Approximate values from a learned model for real and hypothetical materials:

[ML-r²SCAN] TlZr2S4 in P21/m: second-order elastic constant C44 = 13.1 GPa
[ML-r²SCAN+rVV10] Ag13Zn2 in P-1: second-order elastic constant C44 = 32.6 GPa
[ML-r²SCAN+U] triclinic Sr₄Fe₉O₁₇ in No. 1: second-order elastic constant C44 = 44.1 GPa
[ML-r²SCAN] Sr2Ba2Sb2O in I4/mmm: second-order elastic constant C44 = 22.3 GPa
[ML-r²SCAN] orthorhombic Al₆Tl₃IrPd₆Rh₂ in No. 25: second-order elastic constant C44 = 36.6 GPa
[ML-r²SCAN+rVV10] rhombohedral Ca₂RhZn in No. 160: second-order elastic constant C44 = 9.9 GPa
[ML-r²SCAN+rVV10] Y3Se4 in Immm: second-order elastic constant C44 = 25.3 GPa
[ML-r²SCAN+rVV10] triclinic BiH₄C₇BrCl in No. 2: second-order elastic constant C44 = 9.4 GPa
[ML-r²SCAN] BaTe2O5 in P21/c: second-order elastic constant C44 = 20.1 GPa
[ML-r²SCAN] rhombohedral YCoAl₅ in No. 148: second-order elastic constant C44 = 75.3 GPa
[ML-r²SCAN+U] monoclinic CoSnNb₂O₈ in No. 12: second-order elastic constant C44 = 86.6 GPa
[ML-r²SCAN] tetragonal LaPt₂Au₃ in No. 123: second-order elastic constant C44 = 36.6 GPa
[ML-r²SCAN] monoclinic Ga₂Nb₂Pb in No. 12: second-order elastic constant C44 = 64.7 GPa
[ML-r²SCAN] hexagonal Sc₄GaAuN₂ in No. 187: second-order elastic constant C44 = 64.7 GPa
[ML-r²SCAN] monoclinic HfTa₂Sn in No. 11: second-order elastic constant C44 = 73.3 GPa
[ML-r²SCAN] BaSr3Y4As8Ir8 in P-4m2: second-order elastic constant C44 = 44.2 GPa
[ML-r²SCAN+rVV10] SrGeTeSe in P21/m: second-order elastic constant C44 = 21.6 GPa
[ML-r²SCAN] Y3Ge6Te2S6O4 in C2/m: second-order elastic constant C44 = 15.2 GPa
[ML-r²SCAN+U] monoclinic Cs₄Ga₂O₅ in No. 15: second-order elastic constant C44 = 12.9 GPa
[ML-r²SCAN+rVV10] monoclinic Sr₂CaAl₂As₄ in No. 12: second-order elastic constant C44 = 26.8 GPa
[ML-r²SCAN] CoNi in Pmmn: second-order elastic constant C44 = 95.1 GPa
[ML-r²SCAN+rVV10] orthorhombic Sr₂BiGaS₅ in No. 36: second-order elastic constant C44 = 21.7 GPa
[ML-r²SCAN] cubic Pt₂TbAl in No. 225: second-order elastic constant C44 = 28.3 GPa
[ML-r²SCAN] hexagonal Sr₅ZnIn₆Ag₆Sn in No. 187: second-order elastic constant C44 = 19.9 GPa
[ML-r²SCAN] trigonal ZnGeIrO₆ in No. 149: second-order elastic constant C44 = 47.7 GPa
[ML-r²SCAN] rhombohedral Sr₃Ca₂Mg₇ in No. 166: second-order elastic constant C44 = 13.7 GPa
[ML-r²SCAN+rVV10] monoclinic Ac₆H₃FeN₂O₅ in No. 15: second-order elastic constant C44 = 48.3 GPa
[ML-r²SCAN] Al3V24CuGe3Ir in Cmmm: second-order elastic constant C44 = 72.6 GPa
[ML-r²SCAN] Ca6AgSn5 in Cmmm: second-order elastic constant C44 = 28.7 GPa
[ML-r²SCAN+U] monoclinic Ga₅O₈ in No. 12: second-order elastic constant C44 = 63.1 GPa
[ML-r²SCAN+U] YCo3Cr4O12 in Im-3: second-order elastic constant C44 = 110.7 GPa
[ML-r²SCAN] orthorhombic Fe₇Cu₁₇Sn₇S₃₂ in No. 71: second-order elastic constant C44 = 32.5 GPa